ML estimates for real and hypothetical materials (not simulated directly)

* Li2MnSnO4 (P4_1, tetragonal): ML-r²SCAN+U B0 103 GPa
* Mg2In4Co3 (Pnma): ML-r²SCAN B0 73 GPa
* La2Zr6ZnIn2 (Pm-3n): ML-r²SCAN B0 77 GPa
* Rb3Ac2AuS4 (R-3m): ML-r²SCAN B0 31.4 GPa
* ScMn3C2 (Amm2, orthorhombic): ML-r²SCAN B0 137 GPa
* Mg2Ca4ZnAl3 (Pmmn): ML-r²SCAN B0 38.0 GPa
* Mg2Ni5GeB2 (P4/mbm): ML-r²SCAN B0 168 GPa
* TiPtIr (P4/nmm): ML-r²SCAN B0 255 GPa